Predictions of a model fitted to DFT for possibly hypothetical materials (not simulated directly)

Crystal; Method; Remark; Result
amorphous Al46Mg39Si8Ta7 oxide; ML-hybrid DFT (HSE06); a learned potential made the glass; estimated Eg including tail states 5.1 eV
a-Al0.47Mg0.33Si0.11Ti0.09O1.435; ML-hybrid DFT (HSE06); a learned potential made the glass; estimated Eg including tail states 4.7 eV
a-As19Ga42Te39; ML-hybrid DFT (HSE06); a learned potential made the glass; estimated electronic gap not counting tail states 1.8 eV
a-Si0.76Mg0.12La0.12OxNy (N/(N+O) = 0.29); ML-hybrid DFT (HSE06); a learned potential made the glass; estimated Eg including tail states 4.5 eV
amorphous Al56Si34Sr5Ti5 oxide; ML-hybrid DFT (HSE06); a learned potential made the glass; estimated Eg including tail states 4.7 eV
amorphous Si70Al16Ta14 oxide; ML-DFT (r2SCAN); a learned potential made the glass; estimated Eg including tail states 3.9 eV
a-As7Ga10Se8Te75; ML-r2SCAN+D3; a learned potential made the glass; estimated electronic gap not counting tail states 0.9 eV
a-Ta0.78Al0.22O2.28; ML-hybrid DFT (HSE06); a learned potential made the glass; estimated Eg including tail states 4.6 eV
a-Si0.52Al0.32Sc0.16OxNy (N/(N+O) = 0.36); ML-DFT (r2SCAN); a learned potential made the glass; estimated Eg including tail states 3.1 eV
amorphous Ge20As11Ga14Se33S22; ML-hybrid DFT (HSE06); a learned potential made the glass; estimated electronic gap not counting tail states 2.3 eV
a-Al15Sb36Te49; ML-hybrid DFT (HSE06); a learned potential made the glass; estimated electronic gap not counting tail states 1.4 eV
a-Si0.52Al0.37La0.11OxNy (N/(N+O) = 0.24); ML-DFT (r2SCAN); a learned potential made the glass; estimated Eg including tail states 3.4 eV